Rough figures, taken from calculations and perturbed at random

When Al on Zr's site next to Hf on Zr's site in monoclinic ZrO2 is calculated with approximate HSE06, the binding energy for all-neutral constituents is -0.01 eV. We ran approximate HSE06 on one Si atom in place of a host Hf atom immediately neighbouring La on the Hf sublattice in monoclinic HfO2 and found that its pair binding energy at total charge -1 is 0.68 eV. We ran approximate HSE06 on one C atom in place of a host Si atom and the Pt_Si substitutional defect on neighbouring sites in Si-I and found that its binding energy (positive if they attract) (Fermi level at mid-gap) is 0.61 eV. When Si on Al's site next to interstitial H in θ-Al2O3 (space group C2/m) is calculated with approximate HSE06, the charge-neutral pair binding energy is 3.96 eV. We ran approximate HSE06 on Ca on Ga's site next to a vacancy of N in wurtzite GaN and found that its binding energy (Fermi level at mid-gap) is 1.22 eV. We ran approximate HSE06 on an extra, interstitial O atom beside a C_Si substitution in 4H-SiC (remark: C_Si–O_i can rearrange into a lower defect) and found that its binding energy (positive if they attract) (between neutral defects) is 1 eV. We ran approximate HSE06 on the nearest-neighbour pair of substitutional C on the O site and substitutional Y on the Zr site in HfZrO4 (space group Pc) (an ordered alloy) and found that its binding energy (positive if they attract) (between neutral defects) is 2.78 eV.